# Surrogate-model predictions (not first-principles results)

interface between Zr5Si3 and c-BN(110) by ML-r2SCAN → interface energy 3.21 J/m²
interface between RuO2 and diamond(111) by ML-r2SCAN → interface energy 2.40 J/m²